Surrogate-model predictions

Fe diffusing interstitially in LaAlO$_{3}$ (lanthanum aluminum oxide) (space group R-3c) (rhombohedral, q = 0) was studied in ML-HSE06 hybrid DFT, where its migration barrier equals 1.32 eV.